These calculated values have been blurred a little, so none is exact

formula; space group; system; method; remark; result
wurtzite aluminum nitride; P6₃mc; Zn-Ca pair (Zn_Al–Ca_Al); approximate HSE06; -; acceptor level (-1/0) above E_v 0.77 eV
beta-gallium(III) oxide; -; vacancy-Ca pair (V_O–Ca_Ga); approximate HSE06; -; pairing energy (neutral pair from neutral constituents, positive means attraction) 2.35 eV
HfO2; Pca21; Al on Hf's site next to Mg on Hf's site; approximate HSE06; "the host may rearrange around Al_Hf–Mg_Hf(0); the host may rearrange around Al_Hf–Mg_Hf(-1)"; acceptor level (-1/0) above E_v 1.62 eV
wurtzite gallium(III) nitride; P6₃mc; C-C pair (C_N–C_N); approximate HSE06; -; pairing energy (C_N• + C_N• -> (C_N–C_N)••, positive means attraction) 2.18 eV
zincblende indium(III) phosphide; F4̄3m; Sn-Si pair (Sn_In–Si_In); approximate HSE06; -; pairing energy (Si_In• + Sn_In• -> (Si_In–Sn_In)••, positive means attraction) -0.18 eV
baddeleyite (zirconium dioxide); -; Sc-La pair (Sc_Zr–La_Zr); approximate HSE06; "the host may rearrange around La_Zr–Sc_Zr(+1); a lower state of La_Zr–Sc_Zr(+1) may be missing; the host may rearrange around La_Zr–Sc_Zr(0)"; donor level (0/+1) below E_c 4.03 eV
bixbyite In2O3; Ia-3; Mo on In's site next to Sn on In's site; approximate HSE06; at or just beyond a band edge in HSE06; double donor level (+1/+2) above E_v 2.65 eV
BN; F-43m; Mg on B's site next to S on N's site; approximate HSE06; -; pairing energy (Fermi level at the valence band maximum, positive means attraction) -0.46 eV
4H-SiC; P63mc; Mg on Si's site next to a vacancy of C; approximate HSE06; -; pairing energy (Mg_Si′′ + V_C• -> (Mg_Si–V_C)′, positive means attraction) 2.74 eV
low quartz (silicon dioxide); -; H-S pair (Hᵢ–S_O); approximate HSE06; the host may rearrange around S_O–H_i(+2); double donor level (+1/+2) above E_v 0.11 eV
ZB gallium(III) arsenide; -; H-Te pair (Hᵢ–Te_As); approximate HSE06; -; pairing energy (Te_As• + Hᵢ′ -> (Te_As–Hᵢ)×, positive means attraction) 1.14 eV
diamond cubic silicon; Fd3̄m; H-C pair (Hᵢ–C_Si); approximate HSE06; -; pairing energy (Fermi level in the middle of the gap, positive means attraction) 1.25 eV